Learned estimates of DFT results for real and hypothetical materials (not calculations):

When nickel monoaluminide (110) deposited on barium sulfate (001) (baryte type) is calculated with ML-r²SCAN+rVV10 with HSE06 band edges, the Φ_Bn is 3.85 eV. When non-crystalline indium barium oxide (Ba/(In+Ba) = 0.43) is calculated with ML-r²SCAN+rVV10 (remark: a learned potential made the glass), the formation energy relative to the pure elements is -2.23 eV per atom. We ran ML-r²SCAN+rVV10 with HSE06 band edges on gold(111) deposited on magnesium fluoride (100) (rutile type) and found that its Φ_Bn is 3.25 eV. We ran ML-r2SCAN on Y₃Au₇Ga₄ in C2/m and found that its bare plasma frequency ω_pl is 3.82 eV. We ran ML-HSE06 on Sr₂Pa₂O₇ (010) in C2/m (from the bulk band edges) and found that its ionisation energy is 5.48 eV. When the titanium monoantimonide/germanium(111) contact is calculated with ML-r2SCAN, the interfacial energy is 0.62 J/m2. We ran ML-r²SCAN, quasi-harmonic to first order on LiY₂₇B₅₃ in P6̄m2 and found that its mean linear thermal expansion coefficient at 300 K from r2SCAN is 6.8 ×10⁻⁶ K⁻¹. When Ba₄In₃Sn in Pmm2 is calculated with ML-r2SCAN, the bare plasma frequency ω_pl is 1.72 eV. When the cobalt(101̄0)–ML antimonene interface is calculated with ML-r²SCAN+rVV10, the unrelaxed separation energy per unit area is 2.33 J/m2. When Ca₃Au₃Zn₈ (001) in Immm is calculated with ML-r2SCAN, the surface energy γ is 0.94 J/m2. When TaB₄ in Immm is calculated with ML-r2SCAN, the bulk modulus B is 284 GPa. When La replacing Ba in Ba₃W₂O₉ in R3̄c (in the growth that favours it most) is calculated with ML-r²SCAN with HSE06 band edges (remark: further charges may be stable), the formation energy with the Fermi level at midgap is -0.34 eV. When olivine LiCdPO₄ is calculated with ML-r2SCAN, the formation energy from the elements is -2.25 eV per atom. When a dilute Cu solute in Mo in Im3̄m is calculated with ML-r2SCAN, the enthalpy of solution from the pure element is 1.12 eV. We ran ML-r²SCAN+rVV10 on monolayer PtTe2 on Sb(01-12) and found that its unrelaxed separation energy per unit area is 0.41 J/m2. We ran ML-HSE06 + spin-orbit coupling on Al0.6875Ga0.3125P0.0625Sb0.9375/In0.25Al0.75As on InAs(001) (remark: this method failed a lab check) and found that its band offset VBM(Al₀.₆₈₇₅Ga₀.₃₁₂₅P₀.₀₆₂₅Sb₀.₉₃₇₅) − VBM(In₀.₂₅Al₀.₇₅As) is 0.46 eV.